Surrogate-model predictions

Task: estimate the surrogate r2SCAN+rVV10 result for the TiRu (110) [Pm-3m]/Cu3Al (100) [Pmmn] interface.
Answer: work of separation 4.04 J m⁻²

Q: What does surrogate r2SCAN+rVV10 give for the CaSO4 (100) [Cmcm]/ZnF2 (100) [P4_2/mnm] interface?
A: The work of separation is 0.54 J m⁻².

Task: estimate the surrogate r2SCAN+rVV10 result for I4/mmm Tb2O2Te(101) on Pnma YCuS2(001).
Answer: work of separation 0.87 J m⁻²

Q: What does surrogate r2SCAN+rVV10 give for the TiAl (110) [P4/mmm]/PdF4 (100) [Fdd2] interface (remark: this method failed a lab check: work of separation)?
A: The work of separation is 6.74 J m⁻².

Task: estimate the surrogate r2SCAN+rVV10 result for Fd-3m Bi2Ru2O7(111) on Fm-3m PbF2(111) (remark: this method failed a lab check: work of separation).
Answer: work of separation 0.91 J m⁻²

Q: What does surrogate r2SCAN+rVV10 give for the VIr3 (100) [Pm-3m]/Ta5N6 (0001) [P6_3/mcm] interface?
A: The work of separation is 3.5 J m⁻².

Task: estimate the surrogate r2SCAN+rVV10 result for P63/mmc Co(10-10) on Pm-3m TmIn3(100).
Answer: work of separation 2.74 J m⁻²

Task: estimate the surrogate r2SCAN+rVV10 result for P4/mmm MnIr(110) on I4/mmm Li2CN2(101) (remark: this method failed a lab check: work of separation).
Answer: work of separation 0.82 J m⁻²

Task: estimate the surrogate r2SCAN+rVV10 result for the BaMg2Bi2 (10-11) [P-3m1]/InSbS3 (001) [Pnma] interface.
Answer: work of separation 0.5 J m⁻²

Q: What does surrogate r2SCAN+rVV10 give for Mo (110) in contact with N-terminated Ti3AlN (001) (antiperovskite type) (remark: this method has passed no lab check, and failed one on pairs that react)?
A: The work of separation is 3.8 J m⁻².

Task: estimate the surrogate r2SCAN+rVV10 result for Fd-3m ZrMo2(111) on R-3m La2GeI2(0001) (remark: this method failed a lab check: work of separation).
Answer: work of separation 0.83 J m⁻²

Task: estimate the surrogate r2SCAN+rVV10 result for Ca(001) on ReO3(110) (rhenium trioxide structure) (remark: this method has passed no lab check, and failed one on pairs that react).
Answer: work of separation 2.75 J m⁻²

Task: estimate the surrogate r2SCAN+rVV10 result for Fm-3m YPo(100) on Fm-3m SrSe(100) (remark: this method failed a lab check: work of separation).
Answer: work of separation 0.56 J m⁻²

Q: What does surrogate r2SCAN+rVV10 give for the PdCoO2 (0001) [R-3m]/Pa (101) [I4/mmm] interface?
A: The work of separation is 6.14 J m⁻².

Task: estimate the surrogate r2SCAN+rVV10 result for Fm-3m PbSe(111) on C2221 Y3TaO7(110).
Answer: work of separation 0.47 J m⁻²

Task: estimate the surrogate r2SCAN+rVV10 result for the HfZrO4 (102) [P2_1] [ferroelectric hafnia (210)]/BaTiF6 (01-12) [R-3m] interface.
Answer: work of separation 0.88 J m⁻²

Task: estimate the surrogate r2SCAN+rVV10 result for Sc (0001) in contact with WO3 (−101) (monoclinic tungsten trioxide type) (remark: this method failed a lab check: a work of adhesion's change between two substrates).
Answer: work of separation 2.71 J m⁻²

Task: estimate the surrogate r2SCAN+rVV10 result for the Mo3Ga (110) [Pm-3n]/Al (111) [Fm-3m] interface.
Answer: work of separation 4.53 J m⁻²

Q: What does surrogate r2SCAN+rVV10 give for P4/mmm MnPt(101) on Pm-3m PrHg(111)?
A: The work of separation is 2.59 J m⁻².

Task: estimate the surrogate r2SCAN+rVV10 result for the Th (100) [Fm-3m]/MgAl2O4 (100) [Fd-3m] interface (remark: this method failed a lab check: work of separation).
Answer: work of separation 2.17 J m⁻²

Task: estimate the surrogate r2SCAN+rVV10 result for the Nb3Al2C (100) [P4_132]/CaMoO4 (112) [I4_1/a] interface (remark: this method failed a lab check: work of separation).
Answer: work of separation 1.76 J m⁻²

Task: estimate the surrogate r2SCAN+rVV10 result for the NbIr (101) [P4/mmm]/Al (100) [Fm-3m] interface.
Answer: work of separation 3.71 J m⁻²

Q: What does surrogate r2SCAN+rVV10 give for Fm-3m TiC(100) on Pa-3 PdSb2(100)?
A: The work of separation is 1.01 J m⁻².

Q: What does surrogate r2SCAN+rVV10 give for the Li (110) [Im-3m]/GdNbO4 (110) [C2/c] interface (remark: this method failed a lab check: work of separation)?
A: The work of separation is 1.56 J m⁻².